At the ML-HSE06 level, CeLaSe4Tl2 (space group No. 10) shows an estimated band-gap energy of 2.53 eV. At the ML-HSE06 level, Na2MgCdSb2 (space group Ibam) shows an estimated band-gap energy of 1.03 eV. According to ML-HSE06, C14H15ClN4O (space group P-1) has an estimated band-gap energy of 3.76 eV. According to ML-HSE06, Rb2Zr3Fe2W6N7 (space group Pc) has an estimated band-gap energy of 0.00 eV. According to ML-HSE06, Bi3MoO6Cl3 (space group P-1) has an estimated band-gap energy of 2.64 eV. According to ML-HSE06, O14Rh7Sc11Se7 (space group No. 46) has an estimated band-gap energy of 0.00 eV. According to ML-HSE06, ClCr2FO5Sc2 (space group No. 12) has an estimated band-gap energy of 4.07 eV. According to ML-HSE06, Rb3Se2Si2 (space group No. 11) has an estimated band-gap energy of 1.25 eV.